Calculated results with some random noise added

When N on Si's site next to Se on Si's site in diamond cubic Si (Fd-3m) is calculated with approximate DFT-HSE06, the binding energy of the complex (isolated defects minus complex) for neutral defects is 2.28 eV.

When a pair made of Lu at the Hf position and F at the O position (LuHf–FO) in monoclinic HfO₂ (No. 14) is calculated with approximate DFT-HSE06, the binding energy of the complex (isolated defects minus complex) for (F_O-Lu_Hf)× formed from F_O• + Lu_Hf′ is 0.41 eV.

We ran approximate DFT-HSE06 on a pair made of a H interstitial defect and As at the Si position (Hᵢ–As_Si) in 4H-SiC and found that its (2+/0) charge transition level above the VBM is 1.18 eV.

We ran approximate DFT-HSE06 on a pair made of Mg at the Al position and Ga at the Al position (MgAl–GaAl) in wurtzite AlN (No. 186) and found that its binding energy of the complex (isolated defects minus complex) for (Ga_Al-Mg_Al)× formed from Ga_Al× + Mg_Al× is 0.43 eV.

When Sc on Ga's site next to Zn on Ga's site in wurtzite GaN (P63mc) is calculated with approximate DFT-HSE06, the (0/−) charge transition level below the CBM is 3.1 eV.

We ran approximate DFT-HSE06 on a pair made of an O vacancy and Ag at the Zn position (VO–AgZn) in wurtzite ZnO and found that its (2+/+) charge transition level above the VBM is -0.13 eV.

When B on Si's site next to N on O's site in α-quartz SiO2 (P3221) is calculated with approximate DFT-HSE06, the (−/2−) charge transition level above the VBM is 5.49 eV.

When a pair made of Zn at the Al position and C at the Al position (ZnAl–CAl) in α-Al₂O₃ (No. 167) is calculated with approximate DFT-HSE06, the binding energy of the complex (isolated defects minus complex) for (C_Al-Zn_Al)• formed from C_Al• + Zn_Al× is 1.18 eV.

When Hf on In's site next to interstitial F in InGaZnO4 (P2/m) (an ordered alloy) is calculated with approximate DFT-HSE06 (remark: Hf_In–F_i can rearrange into a lower defect; F_i can rearrange into a lower defect), the binding energy of the complex (isolated defects minus complex) for EF at midgap is 0.94 eV.

When vacancy-assisted diffusion of substitutional Se on As sites in zinc-blende GaAs (2+ charge state) is calculated with approximate DFT-HSE06 (remark: The guest and the vacancy have formal charges of one sign, so they may repel, and be kept together only by the definition), the migration barrier for 3D percolation is 2.19 eV.

When a pair made of substitutional N and substitutional Ge (NC–GeC) in diamond (C) is calculated with approximate DFT-HSE06, the binding energy of the complex (isolated defects minus complex) for (Ge_C-N_C)• formed from Ge_C× + N_C• is 1.18 eV.

We ran approximate DFT-HSE06 on a pair made of a F interstitial defect and Hf at the In position (Fᵢ–Hf_In) in bixbyite In₂O₃ (remark: Hf_In–F_i can rearrange into a lower defect; F_i can rearrange into a lower defect) and found that its binding energy of the complex (isolated defects minus complex) for (Hf_In-Fᵢ)× formed from Hf_In• + Fᵢ′ is 0.96 eV.